Output of a DFT surrogate.

crystal & theory & remark & Young's modulus [GPa] \\
\hline
amorphous Si35C25N17H23 (2.176 g/cc) & ML-r2SCAN+rVV10 & a learned potential made the glass & 137 \\
amorphous 56.2Ta2O5·15.6BaO·15.6ZnO·12.5TiO2 & ML-r2SCAN+rVV10 & a learned potential made the glass & 87 \\
amorphous Si0.69Sc0.11Y0.1B0.1O1.342N0.335 & ML-r2SCAN+rVV10 & a learned potential made the glass & 94 \\
La70Al17W13 glass & ML-r2SCAN & a learned potential made the glass; the modulus is about 15% above a fully relaxed glass's & 35.7 \\
amorphous Ge25Sb22Te53 & ML-r2SCAN+rVV10 & a learned potential made the glass & 24.1 \\
amorphous Ge24Sb23Te21Se32 & ML-r2SCAN+rVV10 & a learned potential made the glass & 23.1 \\
amorphous Ti83Ba17 oxide & ML-r2SCAN+rVV10 & a learned potential made the glass & 98 \\
amorphous Al0.48Zr0.35La0.17O1.077N0.398 & ML-r2SCAN+rVV10 & a learned potential made the glass & 130 \\